Estimates, from a fitted model

For each compound: ML-estimated Debye temperature θ_D [kelvin]; ML-estimated formation enthalpy [eV/atom]; ML-estimated room-temperature thermal conductivity [W/(cm K)]
LaNi₂P₁.₉Ge₀.₁ | 420 -1.02 0.141
BaNi₃N | 250 -0.33 0.085
Ni₆Ge₁.₉₃P₁.₀₇ | 350 -0.38 0.203
Al2CS | 660 -0.79 0.406
CaAs₂ | 290 -0.77 0.0204
LiNiAsO₄ | 530 -1.72 0.0465
LaFePO₀.₉₈F₀.₀₂ | 360 -2.13 0.0381
Lu0.96Ti0.04B2Os3 (P6/mmm) | 340 -0.35 0.112
Cs₃Rh₂I₉ | 100 -0.94 0.0054
CePbSbO6 | 340 -2.21 0.0358
Mo2.07Re2.93Si3 | 340 -0.35 0.107
Ge0.19B2.81Mo5 | 560 -0.38 0.285
Cu₂.₁₅P₀.₀₅Ir₄.₉₅Si₂ | 310 -0.38 0.154
Al₁.₇₅Ga₀.₂₅Ru | 520 -0.66 0.087
orthorhombic HoAl₄B (Cmcm) | 460 -0.35 0.331
Fe0.71Co0.29 | 470 -0.07 0.93
Y₃Ga₄ | 330 -0.72 0.100
BaTe3Sn2 (Pmc21) | 170 -0.84 0.0071
Se₀.₉₆O₀.₀₄ | 150 0.01 0.0108
LaSn₇Pt₂ | 210 -0.56 0.136
CuSb2 | 240 -0.03 0.261
hexagonal AlMo₂C (P6₃/mmc) | 510 -0.23 0.277
monoclinic Ni₀.₈₄₁₅Rh₀.₀₀₈₅Zr₂Se₄ (C2/m) | 260 -1.33 0.0147
Ga₂Os | 410 -0.25 0.077